Surrogate-model predictions

ML-HSE06 predicts that the Zr_Ga-Cr_i pair in beta-Ga2O3 (C2/m) (remark: shallow levels aren't counted) has an energy of the +4/+3 transition below the conduction band bottom of 3.17 eV.

ML-estimated HSE06 gives the first-neighbour pair formed by interstitial Hf and the H interstitial in ferroelectric orthorhombic HfO2 (remark: shallow levels aren't counted) an energy of the +1/0 transition below the conduction band bottom of 1.31 eV.

ML-estimated HSE06 predicts that the S_O-Si_La complex in A-La2O3 (remark: shallow levels aren't counted) has a CBM-referenced depth of ε(+7/+5) of 4.29 eV.